Machine-learning estimates for possibly hypothetical materials (not simulated directly)

an ML model of a dielectric-dependent hybrid + spin-orbit coupling run on LaScO₃/CaZr₀.₇₅Hf₀.₂₅O₃ grown on NdScO₃(001) (remark: this method failed a lab check) finished: electron barrier from the first layer into the second = -0.5 eV
ML-r2SCAN+rVV10 run on Tl₅PaSe₅ in C2/m, #12 finished: bulk modulus = 26 GPa
an ML model of a learned potential run on amorphous Al₁₆.₉Ge₁₁.₇Sc₉O₆₂.₃ finished: density = 3.4 g/cm³
ML-r²SCAN run on (20-3) Cs₃Ra₃Pu₂Nb₄N₈O₈ surface in P-1, #2 finished: ionization potential = 2.7 eV
ML-r²SCAN run on CaZn₂InGa in P4/nmm, #129 finished: shear modulus = 32 GPa
ML-HSE run on Zr₆AlAs₂ in P-62m, #189 finished: estimated band gap = 0.0 eV
ML-r2SCAN+rVV10 run on amorphous Ta₁₃.₇La₁₁.₁Nb₇O₆₈.₃ (remark: a learned potential made the glass) finished: formation energy = -3.3 eV/atom
ML-r2SCAN+rVV10 run on Ag₃NbSe₄ in P-43m, #215 finished: bulk modulus = 23 GPa